Predictions of a model fitted to DFT for possibly hypothetical materials (not simulated directly)

Task: estimate the ML-r2SCAN shifted to the HSE06 gap result for CsAgF6 in P42/mcm.
Answer: onset of direct absorption at 10 per μm 3.69 eV

Q: What does ML-r2SCAN+rVV10 shifted to the HSE06 gap give for C24H26Ni2O14Zn2 in P-1?
A: The onset of direct absorption at 10 per μm is 4.91 eV.

Q: What does ML-r2SCAN+rVV10 shifted to the HSE06 gap give for PPbF7 in Cmmm?
A: The onset of direct absorption at 10 per μm is 7.31 eV.

Task: estimate the ML-r2SCAN+rVV10 shifted to the HSE06 gap result for Cu3PCl3 in Pm.
Answer: onset of direct absorption at 10 per μm 1.99 eV

Task: estimate the ML-r2SCAN shifted to the HSE06 gap result for Sr2CuTeO6 in I4/mmm.
Answer: onset of direct absorption at 10 per μm 3.58 eV

Q: What does ML-r2SCAN shifted to the HSE06 gap give for NpSrCsO$_4$ in I4mm?
A: The onset of direct absorption at 10 per μm is 4.50 eV.

Q: What does ML-r2SCAN shifted to the HSE06 gap give for GaBiBe$_2$O$_6$ in P$\bar{1}$?
A: The onset of direct absorption at 10 per μm is 3.32 eV.

Task: estimate the ML-r2SCAN+rVV10 shifted to the HSE06 gap result for AuBaF$_5$ in P$\bar{1}$.
Answer: onset of direct absorption at 10 per μm 5.91 eV